Machine-learning estimates, not calculations

[ML-estimated HSE06] m-hafnium oxide, pair made of Hf-site C and a Mn interstitial (remark: shallow levels aren't counted): charge-state transition level (5+/4+) referenced to the VBM = 0.63 eV